AgAlSSe (I212121), Se vacancy, in the growth that favours it most / ML-r²SCAN+rVV10 with HSE06 band edges (remark: further charges may be stable) / defect formation energy of the +1 charge state for E_F at the valence band edge 1.6 eV
As₄CdIn₄S (R3m, rhombohedral), potassium dopant on a cadmium site, growth conditions giving the lowest defect formation energy / ML-r²SCAN+rVV10 with HSE06 band edges (remark: further charges may be stable) / defect formation energy of the +1 charge state for E_F at the valence band edge 2.3 eV
molybdic oxide (P2₁/c, monoclinic), native oxygen interstitial, growth conditions giving the lowest defect formation energy / ML-r²SCAN with HSE06 band edges (remark: further charges may be stable) / defect formation energy of the +1 charge state for E_F at the valence band edge 1.0 eV
AsMgPTe (I2₁2₁2₁, orthorhombic), fluorine dopant on a tellurium site, growth conditions giving the lowest defect formation energy / ML-r²SCAN with HSE06 band edges (remark: further charges may be stable) / defect formation energy of the +1 charge state for E_F at the valence band edge 1.3 eV
CdP₄Si₂Zn (I4̄, tetragonal), sulfur dopant on a phosphorus site, growth conditions giving the lowest defect formation energy / ML-r²SCAN with HSE06 band edges (remark: further charges may be stable) / defect formation energy of the +1 charge state for E_F at the valence band edge -0.3 eV
RaCdSnS4 (Fdd2), Br on S's site, in the growth that favours it most / ML-r²SCAN+rVV10 with HSE06 band edges (remark: further charges may be stable) / defect formation energy of the +1 charge state for E_F at the valence band edge -0.8 eV
GeMgP₂Sb₂ (I4̄2d, tetragonal), arsenic dopant on a germanium site, growth conditions giving the lowest defect formation energy / ML-r²SCAN+rVV10 with HSE06 band edges (remark: further charges may be stable) / defect formation energy of the +1 charge state for E_F at the valence band edge 0.6 eV
Al₂Hf₂Mg₂O₉ (Pbcn, orthorhombic), hafnium antisite on the magnesium site, growth conditions giving the lowest defect formation energy / ML-r²SCAN with HSE06 band edges (remark: further charges may be stable) / defect formation energy of the +1 charge state for E_F at the valence band edge -2.5 eV
wurtzite-derived Mg₂N₃P, carbon dopant on a nitrogen site, growth conditions giving the lowest defect formation energy / ML-r²SCAN with HSE06 band edges (remark: further charges may be stable) / defect formation energy of the +1 charge state for E_F at the valence band edge 2.0 eV
Li4TiO4 (Cmcm), Nb on Ti's site, in the growth that favours it most / ML-r²SCAN with HSE06 band edges (remark: further charges may be stable) / defect formation energy of the +1 charge state for E_F at the valence band edge -3.0 eV
As₄Ba₃Si₂ (C2/c, monoclinic), nitrogen dopant on an arsenic site, growth conditions giving the lowest defect formation energy / ML-r²SCAN+rVV10 with HSE06 band edges (remark: further charges may be stable) / defect formation energy of the +1 charge state for E_F at the valence band edge 1.9 eV
BaKO₇Si₂Y (P2₁/c, monoclinic), selenium dopant on a silicon site, growth conditions giving the lowest defect formation energy / ML-r²SCAN with HSE06 band edges (remark: further charges may be stable) / defect formation energy of the +1 charge state for E_F at the valence band edge 0.9 eV
ordered HfSe₀.₅S₁.₅ (P3m1, trigonal), selenium antisite on the hafnium site, growth conditions giving the lowest defect formation energy / ML-r²SCAN+rVV10 with HSE06 band edges (remark: further charges may be stable) / defect formation energy of the +1 charge state for E_F at the valence band edge 2.1 eV
ordered Mg₀.₇₅Cd₀.₂₅Te (P4̄m2, tetragonal), aluminum dopant on a magnesium site, growth conditions giving the lowest defect formation energy / ML-r²SCAN+rVV10 with HSE06 band edges (remark: further charges may be stable) / defect formation energy of the +1 charge state for E_F at the valence band edge -1.3 eV
Cd₄S₂SeTe (I4̄2m, tetragonal), hydrogen dopant on a tellurium site, growth conditions giving the lowest defect formation energy / ML-r²SCAN+rVV10 with HSE06 band edges (remark: further charges may be stable) / defect formation energy of the +1 charge state for E_F at the valence band edge 0.6 eV
ullmannite-type BiIrS, fluorine dopant on a sulfur site, growth conditions giving the lowest defect formation energy / ML-r²SCAN with HSE06 band edges (remark: further charges may be stable) / defect formation energy of the +1 charge state for E_F at the valence band edge 1.2 eV
O₆RhSr₂Ta (I4/m, tetragonal), hydrogen in an interstitial position, growth conditions giving the lowest defect formation energy / ML-r²SCAN with HSE06 band edges (remark: further charges may be stable) / defect formation energy of the +1 charge state for E_F at the valence band edge -0.1 eV
WSeS (P63mc), Ni on W's site, in the growth that favours it most / ML-r²SCAN+rVV10 with HSE06 band edges (remark: further charges may be stable) / defect formation energy of the +1 charge state for E_F at the valence band edge 3.1 eV
Ba2ZnN2 (I4/mmm), C on N's site, in the growth that favours it most / ML-r²SCAN with HSE06 band edges (remark: further charges may be stable) / defect formation energy of the +1 charge state for E_F at the valence band edge 2.8 eV
HgP₂ (P4₃2₁2, tetragonal), hydrogen in an interstitial position, growth conditions giving the lowest defect formation energy / ML-r²SCAN with HSE06 band edges (remark: further charges may be stable) / defect formation energy of the +1 charge state for E_F at the valence band edge 0.5 eV
CuGaSe₃Zn (Cm, monoclinic), hydrogen in an interstitial position, growth conditions giving the lowest defect formation energy / ML-r²SCAN with HSE06 band edges (remark: further charges may be stable) / defect formation energy of the +1 charge state for E_F at the valence band edge 1.2 eV
Co₃Cr₈NiS₁₆ (R3m, rhombohedral), native sulfur interstitial, growth conditions giving the lowest defect formation energy / ML-r²SCAN with HSE06 band edges (remark: further charges may be stable) / defect formation energy of the +1 charge state for E_F at the valence band edge 1.6 eV
SrY4Si5O17 (P21/m), Y on Sr's site, in the growth that favours it most / ML-r²SCAN with HSE06 band edges (remark: further charges may be stable) / defect formation energy of the +1 charge state for E_F at the valence band edge -3.8 eV
B3 zinc(II) oxide, nitrogen dopant on an oxygen site, growth conditions giving the lowest defect formation energy / ML-r²SCAN with HSE06 band edges (remark: further charges may be stable) / defect formation energy of the +1 charge state for E_F at the valence band edge 1.8 eV